Machine-learning estimates for possibly hypothetical materials (not first-principles results).

Within ML-DFT-r2SCAN, the Er<sub>5</sub>Si<sub>3</sub>–Si(100) interface, with interfacial La is found to have an interface energy per unit area of 0.4 J/m².
the Rh<sub>2</sub>Si–ZnTe(110) interface was studied in ML-DFT-r2SCAN, where its interface energy per unit area equals 1.2 J/m².
Within ML-DFT-r2SCAN, the ZrB<sub>2</sub>–InP(110) interface is found to have an interface energy per unit area of 1.5 J/m².
the MgAg–SiGe(100) interface was studied in ML-DFT-r2SCAN, where its interface energy per unit area equals 0.7 J/m².
Within ML-DFT-r2SCAN, the Fe–β-Ga<sub>2</sub>O<sub>3</sub>(001) interface is found to have an interface energy per unit area of 3.7 J/m².
the ScPd<sub>2</sub>Ga–AlGaSb<sub>2</sub>(110) interface was studied in ML-DFT-r2SCAN, where its interface energy per unit area equals 0.4 J/m².
the VNi<sub>2</sub>–CdTe(001) interface was studied in ML-DFT-r2SCAN, where its interface energy per unit area equals 1.2 J/m².
Yb3Si5 on GaN(10-10) was studied in ML-DFT-r2SCAN, where its interface energy per unit area equals 0.9 J/m².
the IrGe–diamond(100) interface was studied in ML-DFT-r2SCAN, where its interface energy per unit area equals 3.9 J/m².
the AuCu<sub>3</sub>–CdSe(000-1) interface was studied in ML-DFT-r2SCAN, where its interface energy per unit area equals 0.8 J/m².
PdSn4 on InGaAs2(001) was studied in ML-DFT-r2SCAN, where its interface energy per unit area equals 0.6 J/m².
PtZn on CdZnTe2(110) was studied in ML-DFT-r2SCAN, where its interface energy per unit area equals 1.0 J/m².
the Ta<sub>2</sub>Se–Cd<sub>2</sub>SeTe(001) interface was studied in ML-DFT-r2SCAN, where its interface energy per unit area equals 0.1 J/m².
Within ML-DFT-r2SCAN, the ZrCu<sub>5</sub>–ZnTe(001) interface is found to have an interface energy per unit area of 0.6 J/m².
Within ML-DFT-r2SCAN, the Y–InP(110) interface is found to have an interface energy per unit area of -3.9 J/m².
Within ML-DFT-r2SCAN, the C<sub>49</sub>-TiSi<sub>2</sub>–AlN(000-1) interface is found to have an interface energy per unit area of 2.1 J/m².
the NbN–Si(110) interface was studied in ML-DFT-r2SCAN, where its interface energy per unit area equals 0.4 J/m².
Within ML-DFT-r2SCAN, the GdSi<sub>2</sub>–InAs(100) interface is found to have an interface energy per unit area of -0.5 J/m².
the YC<sub>2</sub>–AlGaSb<sub>2</sub>(001) interface was studied in ML-DFT-r2SCAN, where its interface energy per unit area equals -0.1 J/m².
the Ru<sub>2</sub>Si–GaN(000-1) interface was studied in ML-DFT-r2SCAN, where its interface energy per unit area equals 1.9 J/m².
Within ML-DFT-r2SCAN, the TiRu–Si(110) interface is found to have an interface energy per unit area of 0.8 J/m².
the Mo<sub>2</sub>C–Si(100) interface, with interfacial Al was studied in ML-DFT-r2SCAN, where its interface energy per unit area equals 1.2 J/m².
the CaAu<sub>5</sub>–β-Ga<sub>2</sub>O<sub>3</sub>(-201) interface was studied in ML-DFT-r2SCAN, where its interface energy per unit area equals -0.3 J/m².
Within ML-DFT-r2SCAN, the ZrCr<sub>2</sub>–ZnSe(110) interface is found to have an interface energy per unit area of 0.1 J/m².